Surrogate-model predictions for real and hypothetical materials (not first-principles results).

Crystal  Space group  Method  K0 [GPa]
Zr6In4C3H2  R3m, #160  ML-GGA-PBEsol  119
Zn9SrO10  P2_1/m, #11  ML-r2SCAN+U  125